Within an ML model of a dielectric-dependent hybrid+SOC, KTa0.75Nb0.25O3/BiAl0.5Y0.5O3 on SrTiO3(001) (remark: this method failed a lab check) is found to have an electron barrier from the first layer into the second of 0.61 eV.
the β-Y0.25In0.5Ga1.25Se3–β-Al1.5In0.25Ga0.25O3 heterointerface on β-Al0.5Ga1.5O3(−201) was studied in an ML model of a dielectric-dependent hybrid+SOC (remark: this method failed a lab check), where its electron barrier from the first layer into the second equals 1.26 eV.
Ba0.5Pb0.5ZrO3/PbZrO3 on Ba0.5Pb0.5TiO3(001) was studied in an ML model of a dielectric-dependent hybrid+SOC (remark: this method failed a lab check), where its electron barrier from the first layer into the second equals -0.58 eV.
Within an ML model of a dielectric-dependent hybrid+SOC, the β-Al1.25In0.5Ga0.25O3–β-Ga2O3 heterointerface on β-Al0.5Ga1.5O3(001) (remark: this method failed a lab check) is found to have an electron barrier from the first layer into the second of -0.39 eV.
the KNb0.75Ta0.25O3–CaGe0.5Zr0.5O3 heterointerface on SrTiO3(001) was studied in an ML model of a dielectric-dependent hybrid+SOC (remark: this method failed a lab check), where its electron barrier from the first layer into the second equals 3.20 eV.
the CaTiO3–SrTiO3 heterointerface on PbTi0.5Ge0.5O3(001) was studied in an ML model of a dielectric-dependent hybrid+SOC (remark: this method failed a lab check), where its electron barrier from the first layer into the second equals -0.20 eV.
β-Al1.5Ga0.5O3/β-Ga2O3 on β-In0.25Ga1.75O3(010) was studied in an ML model of a dielectric-dependent hybrid+SOC (remark: this method failed a lab check), where its electron barrier from the first layer into the second equals -1.40 eV.
the LaLuO3–Pb0.5Sr0.5SnO3 heterointerface on BaSnO3(001) was studied in an ML model of a dielectric-dependent hybrid+SOC (remark: this method failed a lab check), where its electron barrier from the first layer into the second equals -3.47 eV.